1. Ti<sub>4</sub>Nb<sub>3</sub>Fe<sub>5</sub>Pd<sub>2</sub>Ru<sub>6</sub> (space group I4mm, #107): ML-DFT (r2SCAN) ratio of absorption cross-section to particle volume for a small sphere suspended in water at wavelengths of 400 to 700 nm 8.27 μm²/μm³
2. Cs<sub>2</sub>SbF<sub>7</sub> (space group C2/c, #15): ML-hybrid DFT (HSE06) optical polarizability 11.8 Å³ per formula unit
3. MoCrIr (space group Imma): ML-DFT (r2SCAN) R(650 nm) 64.8 %
4. C<sub>5</sub>H<sub>5</sub>BF<sub>4</sub>KNO (space group Pbcm, #57): ML-DFT (r2SCAN) zero-point vibrational energy (ZPVE) 168 meV per atom
5. Sr2Ir2In2B (space group C2/m): ML-DFT (r2SCAN) elastic stiffness constant C<sub>66</sub> 22.5 GPa
6. Ba3Mg2Ga (space group P-3m1): ML-DFT (r2SCAN) interband ε<sub>2</sub> at 1 eV 23.9
7. CoPd6 (space group C2/m): ML-DFT (r2SCAN) saturation magnetic polarisation J<sub>s</sub> 0.466 T
8. non-crystalline 65.1Al<sub>2</sub>O<sub>3</sub>-18.3In<sub>2</sub>O<sub>3</sub>-16.5ZnO (mol%): ML-r2SCAN with HSE06's shift (remark: a learned potential made the glass; this method failed a lab check) RI at 633 nm 1.780